Neural-network predictions for possibly hypothetical materials (not calculations):

compound & space group & case & theory & remark & result \\
\hline
AlSb/GaAs on In0.46Al0.54As(001) & - & - & ML-HSE06 + spin-orbit coupling & this method failed a lab check & band offset VBM(first layer) − VBM(second layer) 0.3 eV \\
YMnFeB2 & I-4m2 & - & ML-DFT-r2SCAN & without LO-TO splitting & highest optical phonon frequency at Γ 587 cm⁻¹ \\
AgTa0.75Nb0.25O3/YScO3 on LaScO3(001) & - & - & an ML model of a dielectric-dependent hybrid + spin-orbit coupling & this method failed a lab check & band offset VBM(first layer) − VBM(second layer) 0.7 eV \\
monoclinic Ba₄Na₂SrRu₄O₁₅ & P2₁/m & - & ML-DFT-r2SCAN & - & me* 11 m_e \\
monoclinic YPdMo₂O₈ & C2/c & - & ML-DFT-r2SCAN & - & bulk modulus B 124 GPa \\
K6Li2Ta3TlSe12 & P1 & - & ML-DFT-HSE06 & - & ε∞ 4.1 \\
orthorhombic Rh₃B₄(0 0 1) surface & Immm & - & ML-DFT-r2SCAN & - & surface energy σ 1.6 J/m^2 \\
MoTe₂(0001) (P6₃/mmc) on a SrIn₂P₂(0001) (P6₃/mmc) substrate, lattice match 2 & - & - & ML-r²SCAN+rVV10 with HSE06 band edges & - & band offset VBM(film) − VBM(substrate) -0.5 eV \\
junction between In₀.₁₈₇₅Ga₀.₈₁₂₅As₀.₃₇₅Sb₀.₆₂₅ and InAs (substrate: InAs(110)) & - & - & ML-HSE06 + spin-orbit coupling & this method failed a lab check & band offset VBM(first layer) − VBM(second layer) 0.5 eV \\
Ir(111) in contact with BaWO₄(001) (scheelite structure) & - & - & ML-r²SCAN+rVV10 with HSE06 band edges & - & n-SBH 2.5 eV \\
cubic Cr & Pm3̄n & Rh in dilute solid solution & ML-DFT-r2SCAN & - & solution energy relative to the elemental solute 0.1 eV \\
orthorhombic SrCuO(0 0 1) surface & Cmce & - & ML-DFT-r2SCAN & - & E_vac − EF 2.8 eV \\